These notes report only estimates from a machine-learned model of what the named methods would give, not calculations or measurements. Some random noise has been added.

Note on C on Ce's site next to interstitial Ta in ceria (CeO2) (Fm-3m): E_bind (positive if bound) for neutral defects with ML-HSE06 is about 5.6 eV.
According to ML-HSE06, the E_bind (neutral defects, > 0 is attractive) for B-site Mo neighboring B-site Mo (Mo_B–Mo_B) in hexagonal boron nitride equals 2.2 eV.
For Ag_Y-N_i in cubic yttrium oxide (Ia-3), ML-HSE06 gives the E_bind (energy released on pairing) for neutral defects as about 1.81 eV.
Based on ML-HSE06, the binding energy (energy released when two neutral defects form a neutral pair) for the nearest-neighbour configuration of one Li atom adsorbed on the sheet and one Sc atom adsorbed on the sheet in monolayer WSe2 is estimated at 0.8 eV.
